Output of a DFT surrogate for real and hypothetical materials

Crystal & Space group & Method & Predicted min. direct gap [eV] \\
\hline
NaSrBi & P6̄2m & ML-r2SCAN+rVV10 & 0.68 \\
K3Co(CN)6 & P-1 & ML-HSE06 & 6.69 \\
GdF3 & Fm-3m & ML-HSE06 & 8.99 \\
ScSnO₃ & P3̄1m & ML-HSE06 & 3.63 \\
Be₆PdTiTe₈ & Pmm2 & ML-HSE06 & 1.21 \\
Cs₃NiO₂(O₂) & P2₁/c & ML-r2SCAN+U & 1.51 \\
Cu₃P₂S₈ & P3̄m1 & ML-r2SCAN+rVV10 & 0.38 \\
RbAl₃Se₅ & P2₁/c & ML-HSE06 & 3.69 \\
Rb₂CsBr₃ & Immm & ML-r2SCAN+rVV10 & 4.87 \\
Rb₃VO₃Se & R3c & ML-HSE06 & 4.15 \\
SrGe₂O₅ & C2/c & ML-r2SCANh & 4.25 \\
As₂Sr(SO₃)₂ & R3̄m & ML-r2SCAN & 4.03 \\
SrBi(PO₄)₂ & P1̄ & ML-r2SCAN+U & 0.59 \\
K₁₃Na₁₃P₄H₅C₁₈N₅ & P1̄ & ML-r2SCAN+rVV10 & 1.37 \\
KAg2VSe3S & P1 & ML-r2SCAN & 0.75 \\
Cs₆K₂RbH₂₄Rh₅ & Pc & ML-r2SCAN & 2.88 \\
Zn₆In₃Ag₃Se₈S₄ & Pm & ML-HSE06+D3 & 1.37 \\
Na₂KYbF₆ & Fm3̄m & ML-r2SCAN & 1.35 \\
Ba₁₄Ga₁₄SnTeO₃₉ & Pc & ML-r2SCAN+rVV10 & 2.69 \\
BaCa2Si2O7 & C2/c & ML-HSE06 & 6.48 \\
Sc₄Ti₅Ge₈Se₂₄ & Cm & ML-r2SCAN+D4 & 0.48 \\
RbNaLi3LaGa2I14 & Cm & ML-r2SCAN+rVV10 & 2.53 \\
Sr₂GeO₄ (strontium orthogermanate) & Pnma & ML-HSE06 & 5.28 \\
Bi₂PtPdO₆ & P2₁/c & ML-r2SCAN+U & 0.83 \\